Surrogate-model predictions

## P63/mmc Pt2B(0001) on P6/mmm YGa2(10-11)
ML-predicted r2SCAN+rVV10 results
ideal work of separation (W_sep): 3.39 J/m^2

## ScRh3(111) [Pm-3m]/Sr3V2O8(0001) [R-3m] junction
ML-predicted r2SCAN+rVV10 results
remark: this method failed a lab check: work of separation
ideal work of separation (W_sep): 1.26 J/m^2

## YZn(100) [Pm-3m]/Ru2Si(001) [Pnma] junction
ML-predicted r2SCAN+rVV10 results
ideal work of separation (W_sep): 3.79 J/m^2

## Mg2Si(111) [Fm-3m]/BaTe3(100) [P-42_1m] junction
ML-predicted r2SCAN+rVV10 results
ideal work of separation (W_sep): 1.12 J/m^2